Estimates, from a fitted model

ML-estimated band gap [electronvolts]
RbCuP2Se8: 1.66
SrSm4Ti4S15: 1.09
TiBr0.98Cl0.02N: 1.41
MgIn6Hg2S12: 1.95
Sr2AuCu3S5: 1.37
Al0.87B0.13N: 5.83
CsSmCdSe1.5S1.5: 2.75
Li0.07Zn0.9Ge1.1Ga0.93N3: 3.13
MgCrCuSe3: 0.96
Na2PdSe2S8: 1.80
Mn0.88Fe0.12Al2O4: 4.41
Cd3(SeI)2: 2.40
RbEr2AsS5.25O1.75: 2.62
ZnH8I2O10: 4.32
Sn0.8In0.2O2: 3.71
MgAg2GeS4: 2.73
HfZnAsN: 1.07
Te0.9Se0.1I4: 1.27
Cd0.967Ga0.022Cr1.99Rh0.01Se4: 1.24
In2.4B1.6As2S3: 1.63
LuAl3Dy4O12: 6.55
Rb0.75K0.25ZnInSe3: 2.35
Rb3Ta2SbS11: 2.13
AgNi(BaN)4: 0.75
NaCrS1.92Se0.08: 1.57
Rb2Pt0.25Pd0.75I6: 1.08
La1.6Fe0.4O3: 2.99
Cu2Zn0.44Cd0.56SnS4: 1.39
orthorhombic CsPbBr2.67Cl0.33 (Pnma): 2.42
Tl2CdIn2Se5: 1.50
Rb3Nd2V3P8O32: 2.43
Cs3Bi0.8Sb1.2Cl9: 2.81